Estimates, from a fitted model

# ML-estimated band gap [electronvolts]; ML-estimated linear thermal expansion coefficient [ppm/K]; ML-estimated static dielectric constant; ML-estimated volume per atom [Å³]; ML-estimated Vickers hardness H_V [HV]
LiMg3SbO6, 5.02, 12, 10.7, 10.19, 767
Sn2Sr(BO2)6, 4.04, 12, 12.4, 11.08, 814
Ag2CuI4, 2.02, 20, 7.4, 33.1, 61
Al3SbTe6, 1.31, 17, 24.5, 32.1, 130
As0.1P1.9Se5, 2.09, 20, 9.4, 27.2, 97
H7Ge5ON2ClBr2, 3.45, 25, 7.0, 16.62, 156
AgInGe3Se8, 1.86, 10, 11.8, 26.0, 226
RbCd4In5Se12, 1.70, 11, 10.6, 29.0, 166
Ga0.01Al0.99Sb, 1.66, 4.3, 11.8, 29.0, 404
Ba6AsB3S12, 2.94, 17, 11.4, 25.5, 225
RbNdSnS4, 2.60, 17, 11.3, 28.3, 195
Sr2Cu(AsO4)2, 2.91, 10, 7.6, 15.08, 510
monoclinic LaO2 [C2/c, no. 15], 4.49, 13, 16.1, 15.09, 624
Bi2S2Se, 0.56, 14, 79, 26.5, 126
AgCdAs0.99Sb0.01S3, 2.13, 12, 13.8, 22.0, 145
Sb4Cu2Te7, 0.39, 16, 70, 29.3, 111
AgGa0.4In0.6Se2, 1.47, 5.8, 10.1, 26.0, 170
Cs4H3ClO3, 4.87, 29, 7.5, 23.3, 95
Ag2Al2SiSe6, 2.72, 9, 9.0, 23.8, 277
Y3W(ClO2)3, 3.67, 11, 16.2, 14.49, 521
CsY(TeO4)2, 3.14, 10, 11.7, 15.48, 503
K2Zn1.97Mn0.03O3, 2.85, 17, 9.1, 16.02, 315
trigonal Mg2Ga2Se3Te2 [P-3m1, no. 164], 2.13, 12, 10.4, 26.0, 204
Ba2C(NCl)2, 4.77, 20, 8.7, 23.3, 150